Estimates, from a fitted model

# ML-estimated elastic constant C44 [GPa]; ML-estimated volume per atom [Å³]
Fe0.9Co0.1F2 | 36.8 12.1
BaHfF6 (barium hexafluorohafnate) | 17.8 14.6
Al2NdBAs2O11 | 47.4 11.7
LuOF (lutetium oxyfluoride) | 71 12.6
Er0.5Ho0.5 | 28.2 31
ZrGe (zirconium monogermanide) | 62 18.6
Ti0.9Zr0.1C | 177 10.8
Pb3Mn | 17.5 26
V0.84Y0.16 | 33.6 16.5
CaCoSn | 38.7 22
LaAl22 | 35.6 18.0
K2BiAgF6 | 11.1 18.2
Pt3Ni | 108 14.1
AgF3Mn | 21.1 13.4
GdSiO4 | 61 12.3
Mg2Tb3Sb2.4Nb0.6O14 [#166] | 85 12.1